Machine-learning estimates, not calculations

ferroelectric orthorhombic hafnia, Na_Hf-P_Hf associate by ML-estimated HSE06 hybrid DFT (remark: shallow levels aren't counted) -> transition level ε(4−/6−) measured from the VBM 5.58 eV
hexagonal lanthana [P-3m1], Sn_La-O_i associate by estimated HSE06 hybrid DFT (remark: shallow levels aren't counted) -> transition level ε(−/3−) measured from the VBM 3.83 eV
cubic yttria, S_O-Ni_i associate by ML-predicted HSE06 hybrid DFT (remark: shallow levels aren't counted) -> transition level ε(−/2−) measured from the VBM 5.49 eV
aluminum arsenide, B_Al-F_As associate by ML-estimated HSE06 hybrid DFT (remark: shallow levels aren't counted) -> transition level ε(2+/+) measured from the VBM 0.93 eV